Machine-learning estimates, not calculations

[ML-estimated r2SCAN] zinc-blende GaP, Cd_Ga–V_Ga complex, q = -4: rate-limiting migration barrier = 2.09 eV
[ML-predicted r2SCAN] SiC, mobile interstitial Co, q = +1, 4H: rate-limiting migration barrier = 2.23 eV
[ML-predicted r2SCAN] ZnO (P63mc), Ag on interstitial sites, q = +2, wurtzite: migration barrier = 0.55 eV
[estimated r2SCAN] SiO2, Ga_i^+1, α-quartz: rate-limiting migration barrier = 0.28 eV
[estimated r2SCAN] Al2O3, Fe on interstitial sites in charge state 0, θ-phase: migration barrier = 0.15 eV
[estimated HSE06] GaN, +2 state of diffusing Cu interstitials, wurtzite: energy barrier for diffusion (excluding formation) = 1.13 eV
[ML-estimated r2SCAN] zinc-blende CdTe, substitutional C on the Te sublattice diffusing with a Te vacancy with charge 0: rate-limiting migration barrier = 1.61 eV
[surrogate HSE06] GeO2 (P42/mnm), B interstitial with charge -1, rutile: migration enthalpy = 1.84 eV